a-Ba0.7B0.3O1.15/ML WS2 | ML-r2SCAN with hybrid band edges (remark: a learned potential made the glass; this method failed a lab check) | conduction band discontinuity (Ba0.7B0.3O1.15 relative to WS2): 3.1 eV
BaBi4O9 [P2/c], (111) surface | an ML model of the study of adsorption in HSE06+D4 (starting from r2SCAN's structures) | energy change on hydrogen adsorption using the HSE06 hybrid functional with Grimme's D4 dispersion: -1.8 eV
ScZr2NbIn8 [No. 160] | ML-DFT (r2SCAN) | ΔEf: -0.3 eV atom⁻¹
MgLi4In [No. 216] | ML-DFT (r2SCAN) | electron-phonon resistivity at 300 K: 13 μΩ·cm